Machine-learning estimates, not calculations

A complex of antimony substituting for molybdenum and a H_i interstitial in bulk 2H-MoS2 was studied in ML-estimated HSE06, where its binding energy of the neutral pair equals 1.66 eV. Within ML-predicted HSE06, Re at a Hf site next to interstitial C in monoclinic HfO2 [P21/c] is found to have an energy released by the reaction Re_Hf(+1) + C_i(+2) → Re_Hf–C_i(+3) of 0.29 eV. Within ML-predicted HSE06, an interstitial N atom and As on the Ga sublattice side by side in wurtzite GaN is found to have a binding energy with the Fermi level at mid-gap of 0.81 eV. Within surrogate HSE06, Sc at a Si site paired with an extra, interstitial Ni atom in 4H-SiC [P63mc] is found to have a binding energy (positive if they attract) (Fermi level at the conduction band's bottom) of 0.35 eV. Within surrogate HSE06, the Fe interstitial immediately neighbouring an interstitial Ni atom in bulk 2H-WS2 is found to have an energy gain upon Fe_i(+1) + Ni_i(+1) → Fe_i–Ni_i(+2) of -0.13 eV. Zn occupying one Zr site paired with substitutional Sr on the Hf site at nearest-neighbour distance in HfZrO4 [Pc] (an ordered alloy) was studied in estimated HSE06, where its binding energy of the complex formed via Sr_Hf(0) + Zn_Zr(-1) → Sr_Hf–Zn_Zr(-1) equals 1.24 eV. C on N's site next to Na on Si's site in β-Si3N4 [P63/m] was studied in ML-predicted HSE06, where its binding energy (positive if they attract) (C_N(-1) + Na_Si(-2) → C_N–Na_Si(-3)) equals -0.41 eV. A vacant Ga site beside an As_In substitution in crystalline InGaZnO4, with Ga and Zn ordered in rows was studied in surrogate HSE06, where its pair binding energy (As_In(+2) + v_Ga(-2) → As_In–v_Ga(0)) equals 1.69 eV. The Zn-on-Si substitution next to a single Zn atom replacing Si in α-quartz SiO2 was studied in ML-estimated HSE06, where its reaction energy gain for Zn_Si(0) + Zn_Si(0) → Zn_Si–Zn_Si(0) equals 2.11 eV. The Al_Zn-Li_Zn pair in zinc-blende ZnS [F-43m] was studied in ML-predicted HSE06, where its fixed-charge binding energy (q = 0) equals 0.49 eV. Within ML-HSE06, one N atom in place of a host O atom next to substitutional P on the O site in β-Ga2O3 is found to have a binding energy (positive if they attract) (N_O(+1) + P_O(+3) → N_O–P_O(+4)) of 2.45 eV. C replacing a Se atom paired with a Ni interstitial in zinc-blende ZnSe was studied in estimated HSE06, where its charge-conserving binding energy for C_Se(-1) + Ni_i(0) → C_Se–Ni_i(-1) equals 1.36 eV. Sn on the Al sublattice as a nearest neighbour of one Na atom in an interstitial position in α-Al2O3 was studied in ML-estimated HSE06, where its complex binding energy, Sn_Al(-1) + Na_i(-1) → Sn_Al–Na_i(-2) equals 1.19 eV. Within ML-HSE06, C on the Zr site next to a Fe_i interstitial in monoclinic ZrO2 is found to have a binding energy of the complex formed via C_Zr(-4) + Fe_i(0) → C_Zr–Fe_i(-4) of 2.14 eV. Br on C's site next to Ge on C's site in diamond (C) was studied in ML-estimated HSE06, where its complex binding energy for total charge +3 equals -0.58 eV. Barium replacing a cerium atom next to scandium at a cerium site in fluorite CeO2 was studied in ML-HSE06, where its binding energy of the complex formed via Ba_Ce(0) + Sc_Ce(0) → Ba_Ce–Sc_Ce(0) equals 1.16 eV. The first-neighbour pair formed by a single B atom replacing N and the Re-on-B substitution in bulk hexagonal BN was studied in surrogate HSE06, where its complex binding energy, B_N(-2) + Re_B(0) → B_N–Re_B(-2) equals 2.64 eV. A nearest-neighbor pair of lithium in place of one gallium atom and a silver atom occupying a gallium site in zinc-blende GaAs [F-43m] was studied in ML-HSE06, where its binding energy of the neutral pair equals 0.53 eV. The Ag-on-Si substitution adjacent to one Sn atom in place of a host Si atom in diamond cubic Si [Fd-3m] was studied in ML-HSE06, where its binding energy (positive if they attract) (Ag_Si(+1) + Sn_Si(0) → Ag_Si–Sn_Si(+1)) equals 0.34 eV. Within ML-predicted HSE06, a F_i interstitial beside substitutional Re on the Ge sublattice in germanium is found to have a binding energy at E_F = mid-gap of 0.75 eV. Ge on La's site next to interstitial K in hexagonal La2O3 was studied in ML-HSE06, where its charge-neutral pair binding energy equals 3.02 eV. Within estimated HSE06, a nearest-neighbor pair of a La atom occupying a Si site and a B_Si substitution in sinoite (Si2N2O) is found to have a binding energy for B_Si(-1) + La_Si(0) → B_Si–La_Si(-1) of 1.07 eV. Within surrogate HSE06, a vacancy on the Te sublattice with the La-on-Cd substitution as its nearest neighbour in zinc-blende CdTe is found to have a binding energy when E_F lies at mid-gap of -0.28 eV. A Sc_Al substitution paired with a Si_N substitution in wurtzite AlN [P63mc] was studied in ML-HSE06, where its complex binding energy for total charge +4 equals 0.93 eV.